Machine-learning estimates, not calculations

According to ML-r2SCAN+rVV10, Im-3m Mo(110) on P21/m TaSe3(001) has a work of separation of 2.53 J/m².
At the ML-r2SCAN+rVV10 level, trigonal BaMg2Sb2(10-11) grown on orthorhombic BaZnF4(110) shows a work of separation of 0.88 J/m².
At the ML-r2SCAN+rVV10 level, tetragonal BaZrN2(001) grown on spinel Co3O4(100) shows a work of separation of 2.87 J/m².
According to ML-r2SCAN+rVV10, fcc Pt(111) grown on tetragonal Hf3Te2(001) has a work of separation of 1.35 J/m².
At the ML-r2SCAN+rVV10 level, orthorhombic W2C(010) grown on orthorhombic TcP3(100) (remark: this method failed a lab check: work of separation) shows a work of separation of 3.71 J/m².
At the ML-r2SCAN+rVV10 level, rock-salt MgO(100) grown on cubic SrZrO3(100) shows a work of separation of 1.94 J/m².
At the ML-r2SCAN+rVV10 level, cubic FeCo(110) grown on tetragonal Th2N2Te(101) (remark: this method failed a lab check: work of separation) shows a work of separation of 1.41 J/m².
According to ML-r2SCAN+rVV10, fcc Pt(111) grown on wurtz-stannite Cu2HgSiS4(010) (remark: this method failed a lab check: work of separation) has a work of separation of 1.51 J/m².
According to ML-r2SCAN+rVV10, orthorhombic BaZnOS(010) grown on monoclinic In6S7(001) has a work of separation of 0.54 J/m².
According to ML-r2SCAN+rVV10, bcc Cr(111) grown on monoclinic Ni3Sn4(20-1) has a work of separation of 3.57 J/m².
At the ML-r2SCAN+rVV10 level, bcc Cs(110) grown on orthorhombic PdGe(101) shows a work of separation of 1.12 J/m².
At the ML-r2SCAN+rVV10 level, cubic HfRu(110) grown on orthorhombic CaSc2O4(001) (remark: this method failed a lab check: work of separation) shows a work of separation of 2.22 J/m².
According to ML-r2SCAN+rVV10, Pnma Nb2C(100) on Fm-3m KI(110) (remark: this method failed a lab check: work of separation) has a work of separation of 0.87 J/m².
At the ML-r2SCAN+rVV10 level, trigonal Ag2F(10-10) grown on chalcopyrite AgAlTe2(101) (remark: this method failed a lab check: work of separation) shows a work of separation of 1.42 J/m².
At the ML-r2SCAN+rVV10 level, cubic Si(110) grown on rhombohedral InSe(0001) shows a work of separation of 0.56 J/m².
According to ML-r2SCAN+rVV10, the Ce(111)–SrO(001) interface (remark: this method failed a lab check: a work of adhesion's change between two substrates) has a work of separation of 1.11 J/m².
At the ML-r2SCAN+rVV10 level, tetragonal CoPt(100) grown on ilmenite-type CaSnO3(10-14) (remark: this method failed a lab check: work of separation) shows a work of separation of 1.58 J/m².
According to ML-r2SCAN+rVV10, body-centered tetragonal In(110) grown on orthorhombic RuGa2(010) (remark: this method failed a lab check: work of separation) has a work of separation of 2.11 J/m².
At the ML-r2SCAN+rVV10 level, Ti(0001) on SrO-ended SrTiO3(001) (cubic perovskite structure) (remark: this method failed a lab check: a work of adhesion's change between two substrates) shows a work of separation of 1.62 J/m².
At the ML-r2SCAN+rVV10 level, cubic TiRu(111) grown on tetragonal Ga2AsP(100) [zincblende (110)] (remark: this method failed a lab check: work of separation) shows a work of separation of 3.27 J/m².
According to ML-r2SCAN+rVV10, tetragonal Hf2Ge(101) grown on cubic LaRu2(100) has a work of separation of 3.51 J/m².
At the ML-r2SCAN+rVV10 level, hexagonal Cr2AlC(10-10) grown on tetragonal GeO2(100) (remark: this method failed a lab check: work of separation) shows a work of separation of 1.64 J/m².
At the ML-r2SCAN+rVV10 level, monoclinic CuAl(001) grown on cubic Ge(100) (remark: this method failed a lab check: work of separation) shows a work of separation of 2.49 J/m².
At the ML-r2SCAN+rVV10 level, P4/mmm FePt(001) on P63mc ZnO(11-20) (remark: this method failed a lab check: work of separation) shows a work of separation of 1.94 J/m².
At the ML-r2SCAN+rVV10 level, P63/mmc La(0001) on I4/mmm TiGa3(001) shows a work of separation of 2.66 J/m².
At the ML-r2SCAN+rVV10 level, P4/nmm HfSiS(001) on P63mc ZnO(10-10) (remark: this method failed a lab check: work of separation) shows a work of separation of 0.6 J/m².
At the ML-r2SCAN+rVV10 level, Cmc21 WP2(010) on Pm-3m YbPd(111) shows a work of separation of 2.55 J/m².
According to ML-r2SCAN+rVV10, L12 Ni3Si(100) grown on cubic Ge(100) (remark: this method failed a lab check: work of separation) has a work of separation of 3.1 J/m².
According to ML-r2SCAN+rVV10, orthorhombic Ag2GeO3(011) grown on rhombohedral RbSmSe2(10-14) has a work of separation of 1.16 J/m².
At the ML-r2SCAN+rVV10 level, Pm-3m CoGa(110) on Fm-3m Co(111) shows a work of separation of 3.88 J/m².
At the ML-r2SCAN+rVV10 level, A15 Nb3Au(111) grown on cubic La(111) shows a work of separation of 2.94 J/m².
At the ML-r2SCAN+rVV10 level, orthorhombic ZrGe2(010) grown on orthorhombic NiSi(011) shows a work of separation of 2.72 J/m².